# Learned estimates of DFT results for real and hypothetical materials (not first-principles results)

[ML-RPBE] Ni₃CdGaGe (P6̄m2, #187), (0001) face: E_ads(Cl) from RPBE = -1.02 eV
[ML-r2SCAN] Dy₂O₂S (P6₃/mmc, #194): ion-clamped dielectric constant (r²SCAN) = 4.76
[ML-r2SCAN] LaIrF₆ (Fm3̄m, #225): bulk modulus B_0 = 85 GPa
[ML-r2SCAN] Na₂CuF₄ (P2₁/c, #14), 300 K: κ_L (isotopically pure) = 2.28 W/m-K
[ML-PBEsol] BaSrGa4 (Pmmm): shear modulus μ = 30.8 GPa
[ML-r2SCAN+rVV10 with HSE06 band edges] La₄Ti₃O₁₂(101̄4) [R3̄] grown on CaS(100) [Fm3̄m]: valence band offset of La₄Ti₃O₁₂ with respect to CaS = -1.48 eV
[ML-r2SCAN+rVV10 with HSE06 band edges] AgAlTe₂(101) [I4̄2d] contacted by Mo₂N(101) [I4₁/amd] (remark: this method failed a lab check): E_c − E_F at the interface = 1.11 eV
[ML-r2SCAN] NdIr₃Ga₂ (P6/mmm, #191): bulk modulus B_0 = 191 GPa